Values estimated by a neural network for possibly hypothetical materials.

* TiNbCu<sub>2</sub>Si<sub>4</sub> (space group #99): ML-r2SCAN meta-GGA lowest plasma frequency 1.79 eV
* amorphous titanium aluminum silicon oxide (Al/(Ti+Al+Si) = 0.27, Si/(Ti+Al+Si) = 0.09): ML-r²SCAN+rVV10 (remark: a learned potential made the glass) mean coordination of the cations 5.18
* Ca<sub>3</sub>Fe<sub>4</sub>Sc<sub>12</sub> (space group #64): ML-r2SCAN meta-GGA states at Fermi level with spin-orbit coupling 0.78 per eV per atom
* C<sub>7</sub>H<sub>4</sub>O<sub>2</sub>ClF (space group #2): ML-r²SCAN+rVV10 distance to the next conduction band 0.10 eV
* Y<sub>9</sub>Ga<sub>5</sub>CoAsS<sub>22</sub> (space group #173): ML-r²SCAN+rVV10 mean sound speed 3.08 km/s
* Ag<sub>3</sub>BiTe<sub>3</sub> (space group #148): ML-r²SCAN+rVV10 estimated band gap with spin-orbit coupling 0.53 eV
* SrCr2Se3O (space group P-1): ML-r²SCAN+U largest spin moment within a sphere 2.76 μB
* BaAl<sub>5</sub> (space group #115): ML-r2SCAN meta-GGA reflectance (dip in reflectance) 61.2 %
* Zr3ScCu (space group Cmcm): ML-r2SCAN meta-GGA sunlight absorbed by an opaque piece 38.2 %
* Sr3Te2O9 (space group R-3c): ML-HSE06 hybrid DFT estimated least direct gap 4.47 eV
* Sr5In3Ga3Ni6 (space group R-3m): ML-r2SCAN meta-GGA resistivity times mean free path along worst axis 40.9 ×10⁻¹⁶ Ω m²
* Nb<sub>2</sub>NiB<sub>3</sub> (space group #69): ML-r2SCAN meta-GGA spin polarisation of current 2 %
* La<sub>2</sub>PtGe<sub>3</sub> (space group #191): ML-r2SCAN meta-GGA sunlight absorbed by an opaque piece 50.7 %
* Al<sub>6</sub>V<sub>2</sub>Fe<sub>21</sub>Pt<sub>13</sub> (space group #115): ML-r2SCAN meta-GGA reflectance (450 nm) 54.8 %
* RbTlBiF<sub>6</sub> (space group #14): ML-r²SCAN shifted to the HSE06 gap onset of direct absorption at 1 per μm 3.47 eV
* Ca<sub>2</sub>TeO<sub>5</sub> (space group #14): ML-r2SCAN meta-GGA estimated least direct gap slope with log volume -5.39 eV